Machine-learning estimates, not calculations

Ir(111) on a NiSb(0001) substrate was studied in ML-estimated r²SCAN+rVV10, where its work of separation equals 4.08 J/m².
Co$_2$MnSn(100) on a TaN(10$\bar{1}$0) [P$\bar{6}$m2] substrate was studied in ML-estimated r²SCAN+rVV10, where its work of separation equals 3.7 J/m².
Within ML-estimated r²SCAN+rVV10, ZrC(100) on a hexagonal GaN(10$\bar{1}$0) substrate (remark: this method failed a lab check: work of separation) is found to have a work of separation of 1.92 J/m².
Within ML-estimated r²SCAN+rVV10, hexagonal C(0001) on a ThGe(100) substrate is found to have a work of separation of 0.41 J/m².
ZrS(001) on a TbNiSb(110) substrate was studied in ML-estimated r²SCAN+rVV10 (remark: this method failed a lab check: work of separation), where its work of separation equals 1.09 J/m².
Within ML-estimated r²SCAN+rVV10, Nb$_2$B$_3$(010) on a Ti$_5$Al$_2$C$_3$(0001) substrate is found to have a work of separation of 3.96 J/m².
Within ML-estimated r²SCAN+rVV10, Fm-3m LaTe(100) on P63/mmc Ti2AlN(10-10) is found to have a work of separation of 0.99 J/m².
Ru(10$\bar{1}$0) on a CoSn$_2$(110) substrate was studied in ML-estimated r²SCAN+rVV10, where its work of separation equals 3.89 J/m².
Ti$_3$Al(10$\bar{1}$0) on an IrSi(011) substrate was studied in ML-estimated r²SCAN+rVV10, where its work of separation equals 4.16 J/m².
Within ML-estimated r²SCAN+rVV10, a Mo(110)/paratellurite-type TeO$_2$(101) stack (remark: this method failed a lab check: a work of adhesion's change between two substrates) is found to have a work of separation of 2.96 J/m².
a Pb(001)/Ru-terminated caesium chloride-type RuSi(111) stack was studied in ML-estimated r²SCAN+rVV10 (remark: this method has passed no lab check, and failed one on pairs that react), where its work of separation equals 2.01 J/m².
hexagonal BN(0001) on a Ca$_3$VN$_3$(010) substrate was studied in ML-estimated r²SCAN+rVV10, where its work of separation equals 0.38 J/m².
Within ML-estimated r²SCAN+rVV10, Pm-3m Mg3NF3(100) on I4/mmm Cs2HgO2(001) is found to have a work of separation of 1.47 J/m².
P4/nmm ZrSiS(001) on R-3m Ba2NF(10-14) was studied in ML-estimated r²SCAN+rVV10 (remark: this method failed a lab check: work of separation), where its work of separation equals 0.77 J/m².
Within ML-estimated r²SCAN+rVV10, ScB$_{12}$(110) on a Ti$_5$Si$_3$(10$\bar{1}$0) substrate is found to have a work of separation of 5.35 J/m².
Ni$_3$P(100) on a BaO(100) substrate was studied in ML-estimated r²SCAN+rVV10 (remark: this method failed a lab check: work of separation), where its work of separation equals 1.4 J/m².
Zr$_5$Te$_4$(110) on a Li(100) substrate was studied in ML-estimated r²SCAN+rVV10, where its work of separation equals 1 J/m².
Within ML-estimated r²SCAN+rVV10, Ce(001) on HfN(110) (rock salt structure) (remark: this method has passed no lab check, and failed one on pairs that react) is found to have a work of separation of 3.13 J/m².
Within ML-estimated r²SCAN+rVV10, Li(110) on Al-ended Ta2AlC(0001) (211 MAX structure) (remark: this method has passed no lab check, and failed one on pairs that react) is found to have a work of separation of 1.94 J/m².
a CuPd(110)/Ga$_2$O$_3$(010) (β-gallia type) stack was studied in ML-estimated r²SCAN+rVV10 (remark: this method failed a lab check: a work of adhesion's change between two substrates), where its work of separation equals 1.87 J/m².
NiB(010) on a ScGe$_2$(010) substrate was studied in ML-estimated r²SCAN+rVV10, where its work of separation equals 2.61 J/m².
ZrB$_2$(10$\bar{1}$1) on a PtCoO$_2$(01$\bar{1}$2) substrate was studied in ML-estimated r²SCAN+rVV10, where its work of separation equals 3.25 J/m².
Within ML-estimated r²SCAN+rVV10, CuAu(101) on NbB(111) (CrB structure) (remark: this method has passed no lab check, and failed one on pairs that react) is found to have a work of separation of 3.21 J/m².
SrTiO$_3$(100) on a TiPtGe(100) substrate was studied in ML-estimated r²SCAN+rVV10, where its work of separation equals 1.49 J/m².
Within ML-estimated r²SCAN+rVV10, Y$_2$BiO$_2$(001) on a MoSi$_2$(001) substrate is found to have a work of separation of 2.7 J/m².
Within ML-estimated r²SCAN+rVV10, TiSi(210) on a NiTiO$_3$(10$\bar{1}$1) substrate (remark: this method failed a lab check: work of separation) is found to have a work of separation of 1.83 J/m².
TiW(100) [bcc (100)] on a PbSe(111) substrate was studied in ML-estimated r²SCAN+rVV10 (remark: this method failed a lab check: work of separation), where its work of separation equals 2.54 J/m².
P6/mmm ThIr5(0001) on Fd-3m LaRh2(111) was studied in ML-estimated r²SCAN+rVV10, where its work of separation equals 4.31 J/m².
Pnma NiGe(101) on Fd-3m ZrW2(110) was studied in ML-estimated r²SCAN+rVV10, where its work of separation equals 4.26 J/m².
a V(110)/α-MoB-type WB(112) stack was studied in ML-estimated r²SCAN+rVV10 (remark: this method has passed no lab check, and failed one on pairs that react), where its work of separation equals 5.48 J/m².
Within ML-estimated r²SCAN+rVV10, NbB(111) on a Cu(100) substrate is found to have a work of separation of 3.61 J/m².
TiRe(100) on a SrO(100) substrate was studied in ML-estimated r²SCAN+rVV10 (remark: this method failed a lab check: work of separation), where its work of separation equals 1.27 J/m².